Estimated by a model fitted to DFT

[surrogate r2SCAN] zincblende zinc telluride, vacancy-assisted diffusion of substitutional O on Te sites, q=0: migration barrier = 2.03 eV
[estimated r2SCAN] polar orthorhombic hafnium(IV) oxide, interstitial Fe diffusion, q=+3: migration barrier = 2.91 eV
[ML-HSE06] BN (space group P63/mmc), Co migration by the interstitial mechanism, hexagonal, charge +1: migration barrier = 0.23 eV
[ML-predicted r2SCAN] zincblende cadmium(II) telluride, vacancy-assisted diffusion of substitutional W on Cd sites, q=0: migration barrier = 1.76 eV
[ML-estimated r2SCAN] rocksalt magnesium monoxide, vacancy-assisted diffusion of substitutional Cl on O sites, q=+1: migration barrier = 4.81 eV
[surrogate r2SCAN] zircon-type hafnium(IV) silicate, interstitial N diffusion, q=-1: migration barrier = 1.27 eV
[estimated r2SCAN] Ge (space group Fd-3m), Sb migration by the vacancy mechanism, diamond-cubic, on Ge's site, paired with a vacancy of Ge, charge -2: migration barrier = 0.97 eV
[ML-estimated r2SCAN] bixbyite yttrium sesquioxide, vacancy-assisted diffusion of substitutional As on Y sites, q=-1: migration barrier = 2.82 eV
[ML-estimated r2SCAN] rutile germanium(IV) oxide, interstitial Se diffusion, q=0: migration barrier = 0.75 eV
[ML-estimated HSE06] orthorhombic disilicon dinitride oxide, interstitial Re diffusion, q=+1: migration barrier = 0.95 eV
[estimated r2SCAN] Si (space group Fd-3m), vanadium migration by the interstitial mechanism, diamond-cubic, charge -1: migration barrier = 1.38 eV
[ML-r2SCAN] zincblende indium monophosphide, vacancy-assisted diffusion of substitutional Al on In sites, q=-3: migration barrier = 2.26 eV
[estimated HSE06] 4H-carborundum, interstitial Cr diffusion, q=+2: migration barrier = 3.33 eV
[estimated HSE06] monoclinic zirconium(IV) oxide, interstitial I diffusion, q=+1: migration barrier = 1.89 eV
[ML-predicted r2SCAN] InGaZnO4 (space group P2/m), Re migration by the interstitial mechanism, ordered crystalline, charge +4: migration barrier = 1.37 eV
[ML-r2SCAN] YOF (space group R-3m), Ti migration by the interstitial mechanism, rhombohedral, charge +1: migration barrier = 1.91 eV
[surrogate r2SCAN] rutile titanium(IV) oxide, interstitial Pt diffusion, q=0: migration barrier = 1.13 eV
[ML-predicted HSE06] garnet Y3Al5O12, interstitial Cr diffusion, q=0: migration barrier = 0.76 eV
[ML-estimated r2SCAN] zincblende aluminium arsenide, vacancy-assisted diffusion of substitutional Si on Al sites, q=-2: migration barrier = 2.33 eV
[ML-predicted r2SCAN] ordered zincblende InGaAs2, interstitial Nb diffusion, q=+5: migration barrier = 1.85 eV
[estimated r2SCAN] zincblende gallium monoarsenide, interstitial W diffusion, q=+1: migration barrier = 1.09 eV
[estimated HSE06] zincblende zinc monoselenide, interstitial C diffusion, q=+2: migration barrier = 0.99 eV
[ML-predicted r2SCAN] hexagonal lanthanum sesquioxide, interstitial vanadium diffusion, q=+3: migration barrier = 1.7 eV
[surrogate r2SCAN] rocksalt tantalum(IV) carbide, vacancy-assisted diffusion of substitutional Si on Ta sites: migration barrier = 4.7 eV